Surrogate-model predictions

| Compound | Functional | Remark | Work of separation [J/m²] |
|---|---|---|---|
| fcc rhodium(110) with a rhombohedral Bi₄Se₃(0001) overlayer | ML-predicted r²SCAN+rVV10 | - | 2.2 |
| P6/mmm SrAg5(0001) on Pmc21 AlGaN2(100) [wurtzite (11-20)] | ML-predicted r²SCAN+rVV10 | this method failed a lab check: work of separation | 1.4 |
| trigonal magnesium iodide (01-11) with a tetragonal BaCu₂O₂(001) overlayer | ML-predicted r²SCAN+rVV10 | - | 0.8 |
| orthorhombic magnesium dititanate (001) with a cubic boron nitride (110) overlayer | ML-predicted r²SCAN+rVV10 | - | 1.9 |
| half-Heusler NdPdBi(110) with a spinel zinc chromite (110) overlayer | ML-predicted r²SCAN+rVV10 | - | 2 |
| rock-salt indium monotelluride (100) with a hexagonal zirconium(0001) overlayer | ML-predicted r²SCAN+rVV10 | - | 2.3 |
| perovskite Ti₃AlN(100) with a cubic niobium carbide (100) overlayer | ML-predicted r²SCAN+rVV10 | - | 2.8 |
| cubic Laves phase ScNi₂(100) with a bcc molybdenum(100) overlayer | ML-predicted r²SCAN+rVV10 | - | 4.3 |
| cubic copper(I) bromide (100) with a rutile iridium oxide (101) overlayer | ML-predicted r²SCAN+rVV10 | this method failed a lab check: work of separation | 0.8 |
| orthorhombic platinum monogermanide (001) with a rhombohedral Bi₃Se₄(0001) overlayer | ML-predicted r²SCAN+rVV10 | - | 0.9 |
| gallium(010) on a polar orthorhombic hafnia-structured hafnium oxide (100) substrate | ML-predicted r²SCAN+rVV10 | this method failed a lab check: a work of adhesion's change between two substrates | 0.9 |
| half-Heusler TmNiSb(110) with a rhombohedral Sr₃P₂O₈(01-12) overlayer | ML-predicted r²SCAN+rVV10 | - | 1 |